# Output of a DFT surrogate for real and hypothetical materials

HgGa2Si6S2 (P-3m1), (0001) surface, from the bulk band edges by ML-hybrid DFT (HSE06) → ionization potential 5.31 eV
Sr5Sb3F (I4/mcm), (001) surface, from the bulk band edges by ML-hybrid DFT (HSE06) → ionization potential 4.05 eV
NiTa$_{2}$O$_{6}$(001) (C2/c, No. 15), from the bulk band edges by ML-hybrid DFT (HSE06) → ionization potential 8.25 eV
Rb2LaTaO6 (C2/m), (001) surface, from the bulk band edges by ML-hybrid DFT (HSE06) → ionization potential 4.40 eV
Ca4TbO(BO3)3 (Cm), (135) surface, from the bulk band edges by ML-DFT (r2SCAN) (remark: 4f levels left out) → ionization potential 5.78 eV
Mg3BeO4 (Pmn21), (110) surface, from the bulk band edges by ML-hybrid DFT (HSE06) → ionization potential 6.59 eV
BiTaO$_{4}$(10$\bar{1}$) (P2/c, No. 13), from the bulk band edges by ML-DFT (r2SCAN) → ionization potential 6.26 eV
NaBeAs(100) (P4/nmm, No. 129), from the bulk band edges by ML-hybrid DFT (HSE06) → ionization potential 4.20 eV
Sr3BiV3O12 (C2/m), (001) surface, from the bulk band edges by ML-hybrid DFT (HSE06) → ionization potential 6.36 eV
GaNb$_{3}$N$_{6}$(011) (Pnma, No. 62), from the bulk band edges by ML-hybrid DFT (HSE06) → ionization potential 6.24 eV
HfTiO$_{4}$(010) (P$\bar{1}$, No. 2), from the bulk band edges by ML-DFT (r2SCAN) → ionization potential 7.96 eV
Ca$_{2}$MgS$_{3}$(0001) (P$\bar{3}$m1, No. 164), from the bulk band edges by ML-r2SCAN+rVV10 → ionization potential 5.31 eV
Na2CdSiSe2S2 (C2), (101) surface, from the bulk band edges by ML-hybrid DFT (HSE06) → ionization potential 5.87 eV
Cd$_{8}$Ru$_{3}$Nb$_{5}$O$_{28}$(100) (C2, No. 5), from the bulk band edges by ML-hybrid DFT (HSE06) → ionization potential 6.82 eV
PdF2 (P42/mnm), (100) surface, from the bulk band edges by ML-hybrid DFT (HSE06) → ionization potential 8.24 eV
SrCa$_{4}$O$_{5}$(010) (C2/m, No. 12), from the bulk band edges by ML-DFT (r2SCAN) → ionization potential 4.23 eV